Estimated by a model fitted to DFT

Crystal & Theory & Remark & Work of separation (WoS) [J m⁻²] \\
\hline
cubic LuRh₂(110)/hexagonal AlN(112̄0) interface & ML-estimated r2SCAN+rVV10 & this method failed a lab check: work of separation & 2.4 \\